MnCaGe [P4/nmm], at 300 kelvin by ML-DFT-r2SCAN -> phonon frequency at which cumulative κ$_{lat}$ reaches 50% of the total 77 cm^-1
Cs$_3$Sb$_2$Br$_9$ [P$\bar{3}$m1], at 300 kelvin by ML-r²SCAN+rVV10 -> phonon frequency at which cumulative κ$_{lat}$ reaches 50% of the total 24 cm^-1
LiAlO2 [P41212], at 300 K by ML-DFT-r2SCAN -> phonon frequency at which cumulative κ$_{lat}$ reaches 50% of the total 86 cm^-1
Cd2ScTaO6 [Fm-3m], at 300 K by ML-DFT-r2SCAN -> phonon frequency at which cumulative κ$_{lat}$ reaches 50% of the total 97 cm^-1
Mo$_2$MnO$_8$ [P$\bar{3}$], at 300 kelvin by ML-r²SCAN+U+rVV10 -> phonon frequency at which cumulative κ$_{lat}$ reaches 50% of the total 54 cm^-1
Cd$_6$Ca$_2$Si$_4$P$_6$O$_{31}$ [P3], at 300 kelvin by ML-DFT-r2SCAN -> phonon frequency at which cumulative κ$_{lat}$ reaches 50% of the total 46 cm^-1
InYBa$_2$Te$_5$ [Cmc2$_1$], at 300 kelvin by ML-r²SCAN+rVV10 -> phonon frequency at which cumulative κ$_{lat}$ reaches 50% of the total 31 cm^-1
RhTlK$_2$F$_6$ [Fm$\bar{3}$m], at 300 kelvin by ML-DFT-r2SCAN -> phonon frequency at which cumulative κ$_{lat}$ reaches 50% of the total 63 cm^-1
Sn$_2$BaMgAs$_4$ [I$\bar{4}$], at 300 kelvin by ML-DFT-r2SCAN -> phonon frequency at which cumulative κ$_{lat}$ reaches 50% of the total 31 cm^-1
In$_3$CuP$_2$S$_2$ [P$\bar{4}$m2], at 300 kelvin by ML-DFT-r2SCAN -> phonon frequency at which cumulative κ$_{lat}$ reaches 50% of the total 36 cm^-1
SnAl$_2$Mg$_2$Na$_2$Te$_7$ [P$\bar{1}$], at 300 kelvin by ML-r²SCAN+rVV10 -> phonon frequency at which cumulative κ$_{lat}$ reaches 50% of the total 24 cm^-1
BaAs$_2$O$_6$ [P3], at 300 kelvin by ML-DFT-r2SCAN -> phonon frequency at which cumulative κ$_{lat}$ reaches 50% of the total 68 cm^-1